# Values estimated by a neural network for known or invented materials (not calculations)

formula	space group	system	method	remark	result
Ra$_3$U$_2$LaO$_9$	C2/m	-	ML-r2SCAN+U	-	electron effective mass m* 5.1 m0
β-Al$_x$In$_{1-x}$GaO$_3$ (x = 0.75)/β-(Al$_x$Ga$_{1-x}$)$_2$O$_3$ (x = 0.25) heterojunction (substrate: β-Al$_{0.75}$In$_{0.5}$Ga$_{0.75}$O$_3$(−201))	-	-	an ML model of a dielectric-dependent hybrid with spin–orbit coupling	this method failed a lab check	VBO (first layer relative to the second layer) 0.02 eV
K$_2$Au$_2$P$_2$Se$_6$	C2/m	-	ML-r2SCAN+rVV10	-	electron effective mass m* 0.34 m0
amorphous Si61Li30Ca9 oxynitride with 14% N	-	-	ML-r2SCAN+rVV10	a learned potential made the glass	mass density 2.51 g/cm^3
Ho(OH)$_3$	P6$_3$/m	-	ML-r2SCAN	-	electron effective mass m* 0.54 m0
Sr$_4$GeSe$_6$	R-3c	-	ML-r2SCAN	without LO-TO splitting	highest optical phonon frequency at Γ 222 1/cm
film of Mg$_2$Y on ZnO (0001)	-	-	ML-r2SCAN with HSE06 band edges	this method failed a lab check	barrier height Φ$_{Bn}$ -0.12 eV
CsNaTa$_2$V$_4$O$_{16}$	Cmc2$_1$	-	ML-r2SCAN+rVV10	-	K$_0$ 50.0 GPa
WGe	P2$_1$3	-	ML-PBEsol with spin–orbit coupling	-	electrical resistivity at 300 K 39.1 micro-ohm cm
BaCaSe2	R-3m	at 300 K	ML-r2SCAN+rVV10	-	monoisotopic lattice thermal conductivity 5.3 W/m·K
Ir	Fm-3m	isolated Ge solute atom	ML-r2SCAN	-	E$_{sol}$ relative to the pure solute element 0.46 eV
(001)-oriented Ti$_5$MnIr$_6$ surface	P2/m	-	ML-r2SCAN	-	energy of adsorption of CO (r²SCAN meta-GGA) -2.15 eV
BaYTlCl$_6$	P-31c	-	ML-r2SCAN+rVV10	-	hole effective mass m$_p$* 1.70 m0
LuHfRu$_2$	P4/mmm	-	ML-r2SCAN	-	K$_0$ 172 GPa
TmP$_3$O$_9$	C2/c	-	ML-r2SCAN	-	E$_{form}$ -2.76 eV atom⁻¹
Sr$_3$P$_2$S$_8$	R-3c	-	ML-r2SCAN+rVV10	-	estimated band gap 2.63 eV